Estimates for ideal, clean interfaces

## L12 VIr3(100) with a tetragonal Nb3Si2(111) overlayer
estimated r²SCAN+rVV10 results
ideal work of separation (W_sep): 5.09 J m-2

## orthorhombic Gd3GaO6(110) with a tetragonal TiAl(101) overlayer
estimated r²SCAN+rVV10 results
remark: this method failed a lab check: work of separation
ideal work of separation (W_sep): 1.56 J m-2

## R-3m Pt3Te4(0001) on P-3m1 HfTe2(0001)
estimated r²SCAN+rVV10 results
ideal work of separation (W_sep): 0.42 J m-2

## trigonal PtSe2(0001) with a rhombohedral Ti2O3(0001) overlayer
estimated r²SCAN+rVV10 results
ideal work of separation (W_sep): 1.55 J m-2

## hexagonal SrAgP(10-12) with a tetragonal TiAlN2(001) [rock salt (100)] overlayer
estimated r²SCAN+rVV10 results
remark: this method failed a lab check: work of separation
ideal work of separation (W_sep): 1.35 J m-2

## TiAl(101) on In2O3(01−12) (corundum structure)
estimated r²SCAN+rVV10 results
remark: this method failed a lab check: a work of adhesion's change between two substrates
separation work: 3.21 J m-2

## cubic K2PtCl6(111) with a hexagonal BN(0001) overlayer
estimated r²SCAN+rVV10 results
ideal work of separation (W_sep): 0.27 J m-2

## P-3m1 Tm2O2S(0001) on Immm CsS(101)
estimated r²SCAN+rVV10 results
ideal work of separation (W_sep): 0.26 J m-2

## tetragonal ZrS(001) with a cubic TiW(100) [bcc (100)] overlayer
estimated r²SCAN+rVV10 results
ideal work of separation (W_sep): 2.34 J m-2

## trigonal Ta2C(0001) with a tetragonal Nb3Si2(110) overlayer
estimated r²SCAN+rVV10 results
ideal work of separation (W_sep): 4.87 J m-2

## vacancy-ordered double perovskite Cs2ZrCl6(110) with a rhombohedral SrSn2As2(0001) overlayer
estimated r²SCAN+rVV10 results
remark: this method failed a lab check: work of separation
ideal work of separation (W_sep): 0.2 J m-2

## Pm-3n V3Sb(110) on Cmmm Nb5B6(010)
estimated r²SCAN+rVV10 results
ideal work of separation (W_sep): 5.08 J m-2